# Estimates from a network trained on simulations (not first-principles results)

- melt-quenched amorphous germanium-antimony-tellurium-selenium-sulfur (42 at.% Ge, 8 at.% Sb, 17 at.% Te, 12 at.% Se and 21 at.% S): ML-r2SCAN+D3 (remark: a learned potential made the glass) formation energy per atom -0.1 eV per atom
- amorphous Sb77La23 oxynitride with 8% N: ML-r2SCAN (remark: a learned potential made the glass) formation energy per atom -2.0 eV per atom
- amorphous Sb80Y20 oxynitride with 6% N: ML-r2SCAN (remark: a learned potential made the glass) formation energy per atom -2.0 eV per atom
- melt-quenched amorphous Al$_{14.8}$Mg$_{12.1}$Si$_{7}$Ta$_{5.1}$O$_{61}$: ML-r2SCAN (remark: a learned potential made the glass) formation energy per atom -3.0 eV per atom
- melt-quenched amorphous Ga$_{39.4}$Al$_{3.4}$O$_{42.9}$N$_{14.3}$: ML-r2SCAN (remark: a learned potential made the glass) formation energy per atom -1.9 eV per atom
- melt-quenched amorphous yttrium-germanium-antimony-selenium (41 at.% Y, 27 at.% Ge, 18 at.% Sb and 14 at.% Se): ML-r2SCAN+D3 (remark: a learned potential made the glass) formation energy per atom -1.3 eV per atom
- melt-quenched amorphous germanium-arsenic-tellurium (3 at.% Ge, 5 at.% As and 92 at.% Te): ML-r2SCAN+D3 (remark: a learned potential made the glass) formation energy per atom 0.1 eV per atom
- melt-quenched amorphous germanium-silicon-antimony-selenium (4 at.% Ge, 3 at.% Si, 16 at.% Sb and 77 at.% Se): ML-r2SCAN+D3 (remark: a learned potential made the glass) formation energy per atom -0.1 eV per atom
- melt-quenched amorphous Y$_{13.2}$Si$_{8.6}$Al$_{7.5}$Ta$_{6.4}$O$_{64.3}$: ML-r2SCAN (remark: a learned potential made the glass) formation energy per atom -3.3 eV per atom
- melt-quenched amorphous gallium-germanium-silicon-selenium (15 at.% Ga, 5 at.% Ge, 26 at.% Si and 54 at.% Se): ML-r2SCAN+D3 (remark: a learned potential made the glass) formation energy per atom -0.3 eV per atom
- melt-quenched amorphous germanium-arsenic (51 at.% Ge and 49 at.% As): ML-r2SCAN+D3 (remark: a learned potential made the glass) formation energy per atom -0.1 eV per atom
- melt-quenched amorphous Si$_{24.9}$Y$_{13.4}$O$_{45}$N$_{16.6}$: ML-r2SCAN (remark: a learned potential made the glass) formation energy per atom -2.7 eV per atom
- amorphous Ti73Y27 oxynitride with 40% N: ML-r2SCAN (remark: a learned potential made the glass) formation energy per atom -2.2 eV per atom
- melt-quenched amorphous Si$_{22.4}$La$_{15.5}$O$_{50.3}$N$_{11.8}$: ML-r2SCAN (remark: a learned potential made the glass) formation energy per atom -2.9 eV per atom
- amorphous Si47S53: ML-r2SCAN+D3 (remark: a learned potential made the glass) formation energy per atom -0.4 eV per atom
- melt-quenched amorphous Ga$_{38.7}$Mg$_{1.6}$O$_{59.7}$: ML-r2SCAN (remark: a learned potential made the glass) formation energy per atom -2.3 eV per atom